| formula | space group | system | theory | remark | result |
|---|---|---|---|---|---|
| thallium titanium tantalum telluride TlTiTa₂Te₆ | P6̄2m, #189 | (0001) surface plane | ML-r2SCAN | - | surface energy σ 0.09 J/m^2 |
| SrNi₂TeO₆ | R3, #146 | - | ML-r²SCAN+U | - | bulk elastic modulus 138 GPa |
| Pnma SrTa2O6(001) on Cmc21 Si2N2O(010) | - | - | ML-r²SCAN+rVV10 with HSE06 band edges | - | valence band step from the substrate to the film -1.52 eV |
| lanthanum tantalum copper silicide LaTaCuSi | P4/nmm, #129 | - | ML-r2SCAN | - | bulk elastic modulus 95 GPa |
| strontium gold arsenide Sr₂AuAs | R3̄m, #166 | - | ML-HSE06, on the structure from r²SCAN+rVV10 | - | HSE06 electronic dielectric constant 10.2 |
| amorphous Si₀.₉₃Ba₀.₀₇O₁.₇₁N₀.₁₅ | - | - | ML-r²SCAN+rVV10 | a learned potential made the glass | volumetric mass density 2.58 g/cc |
| BiGaO₃(001) covered by AuSn₄(110) | - | - | ML-r²SCAN+rVV10 with HSE06 band edges | this method failed a lab check | electron injection barrier 0.33 eV |
| Zr₇Sc₂TaTi₁₄ intermetallic | P6̄m2, #187 | - | ML-r2SCAN | - | free-carrier plasma frequency 2.12 eV |
| barium palladium oxide BaPdO₃ | C2/m, #12 | - | ML-r2SCAN | - | formation energy -1.62 eV per atom |
| LiCu₃AlSbO₆ | P6₃22, #182 | - | ML-r²SCANh | - | formation energy -1.68 eV per atom |
| Y6Ru5Ga | Immm | - | ML-r²SCAN, quasi-harmonic to first order | - | average linear CTE at 300 K (r2SCAN) 9.2 ×10⁻⁶ K⁻¹ |
| ZnAl₂GeAs₄ | Pmn2₁, #31 | - | ML-HSE06 | - | predicted bandgap energy 1.54 eV |
| amorphous Se₅₄Si₂₂As₂₀Ge₄ | - | - | an ML model of a learned potential | - | volumetric mass density 3.50 g/cc |
| ordered Cd₀.₇₅Zn₀.₂₅Se | P4̄3m, #215 | substitutional cobalt impurity at the zinc site (Co_Zn) | ML-r²SCAN with HSE06 band edges | further charges may be stable | (+/0) CTL above the VBM 0.15 eV |
| Ag2PbTe3 | Imm2 | - | ML-r²SCAN+rVV10 | - | predicted bandgap energy 0.00 eV |
| Lu2CdS4 | Fd-3m | - | ML-r²SCAN, quasi-harmonic to first order | - | average linear CTE at 300 K (r2SCAN) 6.8 ×10⁻⁶ K⁻¹ |